Estimated by a model fitted to DFT

estimated r²SCAN+rVV10 gives tetragonal NiSi$_3$P$_4$(102) deposited on monoclinic Lu$_2$WO$_6$(001) a W$_{sep}$ of 1.78 J/m². estimated r²SCAN+rVV10 gives MAX-phase Zr$_2$InN(0001) deposited on cubic PbS(110) (remark: this method failed a lab check: work of separation) a W$_{sep}$ of 2.9 J/m².